Machine-learning estimates, not calculations

formula, theory, remark, result
Fm-3m Pb(100) on I4/mmm MoSi2(101), surrogate r²SCAN+rVV10, -, work per unit area to separate the interface into two free surfaces 1.5 J/m²
YB₆(111) with a Hf(0001) overlayer, surrogate r²SCAN+rVV10, "this method has passed no lab check, and failed one on pairs that react", reversible work per unit area to separate the interface into two free surfaces 3.5 J/m²
LiTa₃O₈(110)/ScAlO₃(100) interface, surrogate r²SCAN+rVV10, -, work per unit area to separate the interface into two free surfaces 1.7 J/m²
Bi(0001)/Cu₂S(100) interface, surrogate r²SCAN+rVV10, this method failed a lab check: work of separation, work per unit area to separate the interface into two free surfaces 0.4 J/m²